A neutral Y vacancy in YCo2B in Pnma (Y-rich) was studied in ML-r²SCAN, where its E_f equals 3.2 eV.